Surrogate-model predictions

Calculations on hexagonal VB2 (10-12) covered by face-centered cubic Au (110) with ML-estimated r2SCAN+rVV10 yield a work of separation of 3.18 J/m².

With ML-estimated r2SCAN+rVV10, we obtain for P-6m2 MoP(10-11) on Pm-3n Cr3Si(110) a work of separation of 5.17 J/m².

Calculations on face-centered cubic Rh (110) covered by orthorhombic Fe3C (010) with ML-estimated r2SCAN+rVV10 yield a work of separation of 5.11 J/m².

With ML-estimated r2SCAN+rVV10, we obtain for La(111) on LiYF4(101) (scheelite structure) (remark: this method failed a lab check: a work of adhesion's change between two substrates) a work of separation of 0.68 J/m².

Calculations on body-centered cubic Nb (100) covered by cubic CoSi (110) with ML-estimated r2SCAN+rVV10 yield a work of separation of 4.26 J/m².

With ML-estimated r2SCAN+rVV10, we obtain for Al(001) on Nb2C(0001) (anti-CdI2 structure) (remark: this method has passed no lab check, and failed one on pairs that react) a work of separation of 4.3 J/m².

Calculations on tetragonal NbAs (001) covered by tetragonal Mo2N (001) with ML-estimated r2SCAN+rVV10 yield a work of separation of 4.06 J/m².

With ML-estimated r2SCAN+rVV10, we obtain for tetragonal SrMoO4 (001) covered by orthorhombic PtSi (011) (remark: this method failed a lab check: work of separation) a work of separation of 0.92 J/m².

With ML-estimated r2SCAN+rVV10, we obtain for P63/mmc Cd(10-11) on P21/c Co2Al9(001) a work of separation of 1.91 J/m².

Calculations on the Au (111)–Ta2B (101) (CuAl2 structure) interface with ML-estimated r2SCAN+rVV10 (remark: this method has passed no lab check, and failed one on pairs that react) yield a work of separation of 3.52 J/m².

Calculations on quartz-type AlAsO4 (01-12) covered by face-centered cubic Pt (111) with ML-estimated r2SCAN+rVV10 (remark: this method failed a lab check: work of separation) yield a work of separation of 1.47 J/m².

Calculations on hexagonal YGa2 (11-20) covered by orthorhombic Y4C5 (100) with ML-estimated r2SCAN+rVV10 yield a work of separation of 1.47 J/m².

With ML-estimated r2SCAN+rVV10, we obtain for I4/m Ti5Te4(110) on I4/mmm Hf3Te2(001) a work of separation of 0.36 J/m².

With ML-estimated r2SCAN+rVV10, we obtain for P63/mmc Ru(10-11) on Cmcm AgCuS(100) (remark: this method failed a lab check: work of separation) a work of separation of 2.99 J/m².

With ML-estimated r2SCAN+rVV10, we obtain for F-43m InP(110) on Pna21 BiInO3(010) a work of separation of 1.35 J/m².

With ML-estimated r2SCAN+rVV10, we obtain for P63/mmc Nb2AlC(0001) on R-3m Ba3P2O8(0001) (remark: this method failed a lab check: work of separation) a work of separation of 0.43 J/m².

Calculations on P4/mmm CoPt(100) on P63mc ZnO(11-20) with ML-estimated r2SCAN+rVV10 (remark: this method failed a lab check: work of separation) yield a work of separation of 1.72 J/m².

With ML-estimated r2SCAN+rVV10, we obtain for the Re (0001)–BiOCl (001) (matlockite structure) interface (remark: this method failed a lab check: a work of adhesion's change between two substrates) a work of separation of 0.46 J/m².

With ML-estimated r2SCAN+rVV10, we obtain for Pm-3m Ti3InN(100) on F-43m ZnSe(110) (remark: this method failed a lab check: work of separation) a work of separation of 1.64 J/m².

Calculations on body-centered cubic Nb (110) covered by tetragonal Hf2Si (001) with ML-estimated r2SCAN+rVV10 yield a work of separation of 3.92 J/m².

With ML-estimated r2SCAN+rVV10, we obtain for tetragonal Ca4Sb2O (001) covered by PbFCl-type LaSF (001) a work of separation of 0.46 J/m².

Calculations on polar orthorhombic ZrO2 (100) covered by cubic LaPb3 (100) with ML-estimated r2SCAN+rVV10 (remark: this method failed a lab check: work of separation) yield a work of separation of 1.31 J/m².

Calculations on W(110) on Li2CO3(001) (zabuyelite structure) with ML-estimated r2SCAN+rVV10 (remark: this method failed a lab check: a work of adhesion's change between two substrates) yield a work of separation of 0.47 J/m².

Calculations on B1 ErAs (100) covered by inverse perovskite Ti3AlN (110) with ML-estimated r2SCAN+rVV10 yield a work of separation of 2.52 J/m².

Calculations on Pnma MoGe2(001) on P-31m Li2ZrF6(10-11) with ML-estimated r2SCAN+rVV10 (remark: this method failed a lab check: work of separation) yield a work of separation of 0.3 J/m².

With ML-estimated r2SCAN+rVV10, we obtain for monoclinic As2S3 (010) covered by tetragonal TiAl (001) (remark: this method failed a lab check: work of separation) a work of separation of 4.04 J/m².

Calculations on hexagonal TaSi2 (10-11) covered by body-centered cubic Nb (110) with ML-estimated r2SCAN+rVV10 yield a work of separation of 4.18 J/m².

With ML-estimated r2SCAN+rVV10, we obtain for rhombohedral Ti2O3 (11-20) covered by cubic FeRh (100) a work of separation of 2.73 J/m².

Calculations on cubic Pd3Sn (100) covered by cubic LaNi2 (100) with ML-estimated r2SCAN+rVV10 yield a work of separation of 3.31 J/m².

Calculations on Pm-3m LaB6(111) on Pm-3m Sr3SnO(110) with ML-estimated r2SCAN+rVV10 yield a work of separation of 0.99 J/m².

Calculations on orthorhombic RuAs2 (010) covered by tetragonal AlInAs2 (112) [zincblende (110)] with ML-estimated r2SCAN+rVV10 yield a work of separation of 0.93 J/m².

With ML-estimated r2SCAN+rVV10, we obtain for cubic PbS (100) covered by AlB2-type YbSi2 (11-20) (remark: this method failed a lab check: work of separation) a work of separation of 0.85 J/m².